Surrogate-model predictions

We ran ML-estimated r2SCAN+rVV10 on VH2(110) on Ca2PI(10-14) (remark: this method failed a lab check: work of separation) and found that its work of separation is 1.19 J/m². When BiAlO3(11-20) on CeO2(110) is calculated with ML-estimated r2SCAN+rVV10, the work of separation is 1.6 J/m².